ML-r²SCAN+rVV10 predicts that Ba2LaTe3 (P-3m1) has a modulus of elasticity in shear of 22 GPa. ML-r²SCAN+rVV10 predicts that La3InS6 (Cmc21) has a modulus of elasticity in shear of 24 GPa.